ML-r2SCAN+U predicts that CoTi₂O₆·4H₂O (C2/c) (remark: without LO-TO splitting) has a highest zone-center phonon of 3713 cm⁻¹. ML-r2SCAN meta-GGA gives the (001) surface of Tl2Ce2O5 (C2/m) an ionization energy of 5.04 eV. ML-r2SCAN meta-GGA gives RhIO₄ (C2/m) a hole mass of 2.55 m_e. ML-r2SCAN+rVV10 predicts that Ti3S4 (C2/m) has a bulk modulus of 94 GPa. ML-r2SCAN+rVV10 gives a (110) slab of Ba₃SnGeBi₂ (Immm) a work function of 3.24 eV. ML-r2SCAN with HSE06 band edges gives Nb₂Se₃ in contact with 3C-SiC (100) (remark: this method failed a lab check) an electron barrier of 0.24 eV. ML-HSE06+SOC predicts that the gallium/Si₁₋ₓGeₓ (x = 0.96875) heterojunction, (001) orientation, at the in-plane lattice constant of In₀.₅Al₀.₅As (remark: this method failed a lab check) has a hole barrier from the first layer into the second of -0.33 eV. ML-r2SCAN meta-GGA gives Sb-doped Mo at 500 K a free energy of segregation to grain boundaries of -1.16 eV. ML-r2SCAN meta-GGA gives a (0001) slab of Bi₂O₂(CN₂) (P6₃/mmc) (from the bulk band edges) an ionization energy of 5.42 eV. an ML model of a dielectric-dependent hybrid+SOC gives SrSnO3/KTaO3 on BaTiO3(001) (remark: this method failed a lab check) an electron barrier from the first layer into the second of -0.29 eV. ML-r2SCAN+rVV10 with HSE06 band edges predicts that a film of R-3m SnSb₂Te₄ (0001) on Fd-3m germanium (100) has a valence offset (film less substrate) of -0.23 eV. ML-r2SCAN meta-GGA predicts that a Cr₃La gate on a-HfO₂ (remark: a learned potential made the glass) has a unrelaxed work of separation of 2.89 J/m².